V3Ni11 (Immm), (100) surface | ML-DFT-r2SCAN | work function: 4.85 eV
Mg14ZnPtO16 (Cmcm) | ML-DFT-HSE06 | electronic permittivity: 3.42
Ti3SnN (P4/mmm) | ML-DFT-r2SCAN | formation energy: -0.98 eV/atom
Pbca ZnSb(001) on F-43m BN(110) | ML-r2SCAN+rVV10 with HSE06 band edges | valence offset (film less substrate): 2.86 eV
76.5WO3-9.3Nb2O5-14.2SiO2 glass (mol%) | ML-r2SCAN+rVV10 (remark: a learned potential made the glass) | density: 4.73 g/cm³
HfTiIr2 (I-4m2), Vac_Hf^0, under hafnium-rich conditions | ML-DFT-r2SCAN | formation energy: 3.24 eV
ScPd4Ag (C2/m) | ML-DFT-r2SCAN | formation energy: -0.53 eV/atom
junction between Ga0.9375Al0.0625N and Zn0.8125Cd0.1875O, strained to Al0.1875Ga0.8125N (10−10) | ML-HSE06 with spin–orbit coupling (remark: this method failed a lab check) | electron barrier from the first layer into the second: -0.86 eV
Na2Zn2TeO6 (021) surface (C2/m) | ML-DFT-r2SCAN | surface energy: 0.80 J/m2
Cs3KCd2Sn2 (001) surface (Pm), from the bulk band edges | ML-DFT-HSE06 | ionization potential: 1.90 eV
junction between Al0.8125In0.1875As and Ga0.6875In0.3125P, strained to GaAs (001) | ML-HSE06 with spin–orbit coupling (remark: this method failed a lab check) | hole barrier from the first layer into the second: 0.05 eV
Eu3Pd7B2 (0001) surface (R-3m) | ML-RPBE | adsorption energy of C by RPBE: 3.06 eV
BaGdMn2O5 (P4/mmm), Mn–Gd antisite pair, charge: 0 | ML-r2SCAN+U | energy to exchange two nearby atoms: 2.50 eV
Ca3ZnPt5O14 (P321) | ML-DFT-HSE06 | predicted band gap: 3.33 eV
Ga28Sb31Se41 glass | ML-DFT-HSE06 (remark: a learned potential made the glass) | predicted gap without tail states: 1.76 eV
monolayer WSSe (S side down) on Ta(100) | ML-r2SCAN+rVV10 with HSE06 band edges (remark: this method failed a lab check) | electron barrier: 0.71 eV